Machine-learning estimates for real and hypothetical materials:

Au₅Sn/N-terminated diamond(110)
functional: ML-DFT (r2SCAN)
interfacial energy: 5.02 J m⁻²

P63/mmc Ti(10-10) on I4/mmm Ca4Sb2O(001)
functional: ML-r2SCAN+rVV10 with HSE06 band edges
remark: this method failed a lab check
electron barrier height: 0.20 eV

tetragonal PrMo₂Si₂C (001) surface (P4/mmm)
functional: ML-DFT (r2SCAN)
E_ad of N using r²SCAN: -1.14 eV

triclinic HfZrO₄(101) [baddeleyite (-101)] grown on cubic Rb₂PtCl₆(110)
functional: ML-r2SCAN+rVV10
remark: this method failed a lab check
work of separation (WoS): 0.42 J m⁻²